crystal, space group, functional, result
Ni4Au2Rh7, C2/m, ML-r2SCAN meta-GGA, root-mean-square Fermi velocity 3.3 ×10⁵ m/s
C12H18Cu4I4O4, P-1, ML-r2SCAN with spin–orbit coupling, conduction-band spin-splitting coefficient α 0.000 eV Å